{"compound": "monoclinic Fe8Co3Si14O3", "space_group": "Pm", "method": "ML-r²SCAN", "degree of transport spin polarisation [%]": 6}
{"compound": "orthorhombic Sc6RuGe2", "space_group": "Cmmm", "method": "ML-r²SCAN", "degree of transport spin polarisation [%]": 8}
{"compound": "tetragonal Yb4Ga2FeMo3C4", "space_group": "I4/mmm", "method": "ML-r²SCAN", "degree of transport spin polarisation [%]": 18}
{"compound": "tetragonal Ni9Al2In", "space_group": "P4/mmm", "method": "ML-r²SCAN", "degree of transport spin polarisation [%]": 15}
{"compound": "monoclinic MnFeB6", "space_group": "Cm", "method": "ML-r²SCAN", "degree of transport spin polarisation [%]": -19}
{"compound": "monoclinic RuCu2Ni8", "space_group": "C2/m", "method": "ML-r²SCAN", "degree of transport spin polarisation [%]": 47}
{"compound": "RhCu", "space_group": "R-3m", "method": "ML-r²SCAN", "degree of transport spin polarisation [%]": 5}
{"compound": "cubic TaCrMnIr", "space_group": "F-43m", "method": "ML-r²SCAN", "degree of transport spin polarisation [%]": 39}
{"compound": "BeNiAgPdO6", "space_group": "P4/mmm", "method": "ML-r²SCAN", "degree of transport spin polarisation [%]": 55}
{"compound": "tetragonal La2ScZnCo", "space_group": "P4/mmm", "method": "ML-r²SCAN", "degree of transport spin polarisation [%]": -2}
{"compound": "tetragonal Mn6PtZn", "space_group": "P4/mmm", "method": "ML-r²SCAN", "degree of transport spin polarisation [%]": 4}
{"compound": "monoclinic Li5Mo7N12", "space_group": "Pm", "method": "ML-r²SCAN", "degree of transport spin polarisation [%]": -8}
{"compound": "cubic NiIr3", "space_group": "Pm-3m", "method": "ML-r²SCAN", "degree of transport spin polarisation [%]": -10}
{"compound": "Cu2Pd3Pt3", "space_group": "Immm", "method": "ML-r²SCAN", "degree of transport spin polarisation [%]": 9}
{"compound": "Ba3SrCu", "space_group": "Pmn21", "method": "ML-r2SCAN+rVV10", "degree of transport spin polarisation [%]": 1}
{"compound": "orthorhombic La3NiSe3", "space_group": "Imm2", "method": "ML-r²SCAN", "degree of transport spin polarisation [%]": -5}
{"compound": "triclinic Rb2Fe5", "space_group": "P-1", "method": "ML-r²SCAN", "degree of transport spin polarisation [%]": 39}
{"compound": "rhombohedral PdCr3S6", "space_group": "R-3", "method": "ML-r²SCAN", "degree of transport spin polarisation [%]": 21}
{"compound": "Mn3Rh4Ga", "space_group": "I4/mmm", "method": "ML-r²SCAN", "degree of transport spin polarisation [%]": 10}
{"compound": "triclinic Gd3NbGaPt6", "space_group": "P1", "method": "ML-r²SCAN", "degree of transport spin polarisation [%]": -3}
{"compound": "Co2Rh2Nb", "space_group": "C2/m", "method": "ML-r²SCAN", "degree of transport spin polarisation [%]": 8}
{"compound": "monoclinic Cu5Zn", "space_group": "C2/m", "method": "ML-r²SCAN", "degree of transport spin polarisation [%]": 25}
{"compound": "tetragonal CaGa5Cu2O11", "space_group": "P4/mmm", "method": "ML-r2SCAN+U", "degree of transport spin polarisation [%]": -55}
{"compound": "tetragonal Mg2MnNi3Ge4", "space_group": "P-4m2", "method": "ML-r²SCAN", "degree of transport spin polarisation [%]": 31}
{"compound": "tetragonal Hf6CoGa", "space_group": "I4/mmm", "method": "ML-r²SCAN", "degree of transport spin polarisation [%]": 5}
{"compound": "tetragonal La6Co13Sb", "space_group": "I4/mcm", "method": "ML-r²SCAN", "degree of transport spin polarisation [%]": 48}
{"compound": "cubic Ru3Ge", "space_group": "Pm-3n", "method": "ML-r²SCAN", "degree of transport spin polarisation [%]": 7}
{"compound": "W3ReSi8", "space_group": "P4/mmm", "method": "ML-r²SCAN", "degree of transport spin polarisation [%]": -4}
{"compound": "hexagonal Zr3CuBe5", "space_group": "P-62m", "method": "ML-r²SCAN", "degree of transport spin polarisation [%]": 2}
{"compound": "rhombohedral CaCr4O8", "space_group": "R-3m", "method": "ML-r2SCAN+U", "degree of transport spin polarisation [%]": 100}
{"compound": "monoclinic Zr4Co2In5", "space_group": "P2/m", "method": "ML-r²SCAN", "degree of transport spin polarisation [%]": 12}
{"compound": "tetragonal V2CoNi8", "space_group": "P41212", "method": "ML-r²SCAN", "degree of transport spin polarisation [%]": -3}